{"compound": "cobalt disilicide (111)/1L-MoTe₂ junction", "method": "ML-r2SCAN+rVV10 with HSE06 band edges", "remark": "this method failed a lab check", "Schottky barrier Φ_n [eV]": 1.08}
{"compound": "monolayer Sb2Te3 on Zn(10-10)", "method": "ML-r2SCAN+rVV10 with HSE06 band edges", "remark": "this method failed a lab check", "Schottky barrier Φ_n [eV]": -0.15}
{"compound": "niobium carbide (100)/1L-MoSi₂N₄ junction", "method": "ML-r2SCAN+rVV10 with HSE06 band edges", "remark": "this method failed a lab check", "Schottky barrier Φ_n [eV]": 0.05}
{"compound": "monolayer BiOCl on Re(0001)", "method": "ML-r2SCAN+rVV10 with HSE06 band edges", "remark": "this method failed a lab check", "Schottky barrier Φ_n [eV]": -0.35}
{"compound": "monolayer α-In2Se3 (octahedral In down) on ZrSiS", "method": "ML-r2SCAN+rVV10 with HSE06 band edges", "remark": "this method failed a lab check", "Schottky barrier Φ_n [eV]": -0.18}
{"compound": "copper (110)/1L-WS₂ junction", "method": "ML-r2SCAN+rVV10 with HSE06 band edges", "remark": "this method failed a lab check", "Schottky barrier Φ_n [eV]": 0.56}
{"compound": "titanium nitride (100)/1L-HfSe₂ junction", "method": "ML-r2SCAN+rVV10 with HSE06 band edges", "remark": "this method failed a lab check", "Schottky barrier Φ_n [eV]": 0.14}
{"compound": "hafnium nitride (100)/1L-MoSe₂ junction", "method": "ML-r2SCAN+rVV10 with HSE06 band edges", "remark": "this method failed a lab check", "Schottky barrier Φ_n [eV]": 0.45}